Learned estimates of DFT results (not first-principles results).

ML-r2SCAN with HSE06 band edges run on Ag3Sb on ZnO(0001) (remark: this method failed a lab check) finished: hole barrier height = 2.74 eV